{"compound": "monolayer ZrS3 on Hf(10-10)", "method": "ML-r2SCAN+rVV10", "work per unit area to rigidly separate the interface [J m⁻²]": 6.53}
{"compound": "NbAg on amorphous HfO2", "method": "ML-r²SCAN", "remark": "a learned potential made the glass; this method failed a lab check", "effective work function [eV]": 3.85}
{"compound": "KNa3Cl4", "space_group": "Cmmm", "method": "ML-r2SCAN+rVV10", "electron effective mass m* [m_e]": 0.42}
{"compound": "CoTi2MnN5", "space_group": "P3m1", "method": "ML-r²SCAN", "E_f [eV atom⁻¹]": -0.87}
{"compound": "Gd2UN4", "space_group": "Pbam", "system": "N-on-U antisite", "method": "ML-HSE", "remark": "further charges may be stable", "(+/0) charge transition level above the VBM [eV]": 0.94}
{"compound": "SrBi2O4", "space_group": "R-3m", "method": "ML-r2SCAN and r2SCAN+rVV10", "electronic dielectric constant": 4.32}
{"compound": "Li2Ni6RhH9", "space_group": "P-31m", "method": "ML-r²SCAN", "predicted electronic band gap [eV]": 0.00}
{"compound": "V2Sb24O41", "space_group": "P222", "system": "Zr atom occupying a Sb lattice site, in the growth environment that most promotes this defect", "method": "ML-r2SCAN with HSE06 band edges", "remark": "further charges may be stable", "formation energy with the Fermi level at midgap [eV]": 1.17}
{"compound": "Zr6NbTl2Co2", "space_group": "P4/mmm", "method": "ML-r2SCAN+rVV10", "plasma frequency [eV]": 2.98}
{"compound": "FrVN2", "space_group": "Fd-3m", "system": "(100) surface", "method": "ML-r²SCAN", "surface energy per unit area [J m⁻²]": 1.10}
{"compound": "(100)-oriented SrSi2O5 surface", "space_group": "Pnma", "method": "ML-r²SCAN", "ionization potential [eV]": 5.22}
{"compound": "amorphous Ge25Sb20Se55", "method": "ML-r2SCAN+rVV10", "remark": "a learned potential made the glass", "dens. [g/cm^3]": 4.90}
{"compound": "(001)-oriented Tm2Te2O5(TeO3)2 surface", "space_group": "P21/c", "system": "from the bulk band edges", "method": "ML-HSE", "remark": "4f levels left out", "ionization potential [eV]": 6.15}
{"compound": "crystalline Tc/amorphous ZrO2 interface, interfacial oxygen 4.5 nm⁻²", "method": "ML-r²SCAN", "remark": "a learned potential made the glass", "unrelaxed Wad [J m⁻²]": 2.46}
{"compound": "Hf6N5", "space_group": "C2/m", "system": "N migration by the vacancy mechanism, path: the easiest", "method": "ML-r2SCAN on a learned potential's paths", "migration barrier [eV]": 3.39}
{"compound": "amorphous Sn84Ge16 oxide", "method": "ML-r2SCAN with HSE06's shift", "remark": "a learned potential made the glass; this method failed a lab check", "predicted Eg (Tauc) [eV]": 2.31}
{"compound": "C5H10N2Ni2", "space_group": "Cc", "method": "ML-HSE", "predicted electronic band gap [eV]": 3.33}
{"compound": "Sr3Ce3Cu3Te8S4", "space_group": "P21/m", "method": "ML-r²SCAN", "E_f [eV atom⁻¹]": -1.43}
{"compound": "GaAs/Al0.9375Ga0.0625As0.9375P0.0625 grown on In0.25Ga0.75P(001)", "method": "ML-HSE06 + spin-orbit coupling", "remark": "this method failed a lab check", "conduction band offset (second layer relative to the first layer) [eV]": -0.17}
{"compound": "GdOBr", "space_group": "Pmmn", "method": "ML-r2SCAN and r2SCAN+rVV10", "electronic dielectric constant": 3.66}
{"compound": "Be2SnSiAs4", "space_group": "I-4", "system": "temperature: 300", "method": "ML-r²SCAN", "isotopically pure average lattice thermal conductivity at room temperature (r2SCAN, BTE) [W/m-K]": 39}
{"compound": "Y3ReO8", "space_group": "P1", "method": "ML-r²SCAN", "remark": "without LO-TO splitting", "highest-frequency Γ mode without LO–TO splitting [cm-1]": 870}
{"compound": "Mg4Zn3O7", "space_group": "P63", "system": "interstitial O", "method": "an ML model of the study of a defect (r2SCAN, against HSE06's band edges)", "remark": "further charges may be stable", "formation energy of the defect with the Fermi level at mid-gap, under growth conditions that favour it [eV]": 2.55}
{"compound": "TcC", "space_group": "I41md", "method": "ML-r²SCAN", "bulk modulus [GPa]": 367}